Rough figures, taken from calculations and perturbed at random.

Turning to migration of the B interstitial in ordered ferroelectric Hf0.5Zr0.5O2 (#7, 1- charge state), the approximate DFT (r2SCAN) upper-bound migration barrier for 2D percolation within the (0 1 0) plane amounts to 2.3 eV.
Entry for the junction between InGaAs (In content 18.75%) and InGaP (In content 68.75%) on In0.6875Ga0.3125P(001): approximate HSE06 + spin-orbit coupling conduction band step from In0.1875Ga0.8125As to In0.6875Ga0.3125P = 0.41 eV.
The approximate DFT (r2SCAN) number for the (2+/+) thermodynamic transition level above the valence band edge of an Au substitutional paired with a vanadium interstitial defect in diamond cubic elemental silicon is about 0.08 eV.
The entry for the (11-23) ruthenium grain boundary containing an interstitial fluorine impurity in cavity 1 records the approximate DFT (r2SCAN) grain boundary segregation energy per defect as about -2.11 eV.
At the approximate hybrid DFT (HSE06) level, the E(impurity at interface) − E(impurity in bulk Si) for the Si0.5Ge0.5/Si(111) heterostructure with an interfacial Ge or Si atom replaced by Sb (sheet concentration of 1.95×10¹⁴ atoms/cm²) (remark: the alloy is an ordered stand-in) is 0.1 eV.
The Qd obtained with approximate DFT (r2SCAN) for Co-vacancy-assisted migration of Co-site vanadium in hcp cobalt metal (#194) is about 2.74 eV.
Q: What is the approximate r2SCAN+rVV10 with HSE06 band edges valence band step from HfSe2 to HfSeS for a bilayer with HfSe2 on top of HfSeS (remark: this method failed a lab check: barrier for holes)? A: about -0.12 eV.
At the approximate hybrid DFT (HSE06) level, the conduction band step from Si to Si0.75Ge0.25 for the interface of Si0.75Ge0.25 grown on (110) silicon (remark: the alloy is an ordered stand-in) is about -0.12 eV.
Our approximate DFT (r2SCAN) estimate of the most negative segregation energy for Al in Ta at 800 K is about -0.7 eV.
